These calculated values have been blurred a little, so none is exact

| Compound | Space group | System | Functional | Remark | Result |
|---|---|---|---|---|---|
| monoclinic HfO2 | - | complex of carbon in place of one oxygen atom and a carbon atom occupying an oxygen site | approximate HSE06 | a level of C_O–C_O may be missing | ε(-1/-2) measured down from the conduction band edge 1.66 eV |
| Hf0.5Zr0.5O2 in hafnia's polar orthorhombic form, with Hf and Zr in alternate (001) planes | - | 1NN complex of a single Ta atom replacing Hf with the La-on-Hf substitution | approximate HSE06 | some electrons of La_Hf–Ta_Hf(-3) may be the host's own | distance of the -2/-3 level below the conduction band 0.17 eV |
| diamond cubic Si | Fd-3m | In_Si-V_Si pair | approximate HSE06 | - | E_C − ε(+1/0) 0.98 eV |
| hafnon, HfSiO4 | - | complex of N in place of one O atom and Ti substituting for Hf | approximate HSE06 | - | 0/-1 level below the conduction band minimum 4.89 eV |
| wurtzite AlN | - | C on N's site next to O on N's site | approximate HSE06 | - | transition level below conduction band (+2/+1) 5.4 eV |
| 2H-MoS2 | - | F on S's site next to Re on Mo's site | approximate HSE06 | - | energy of the +1/0 transition below the conduction band bottom 1.15 eV |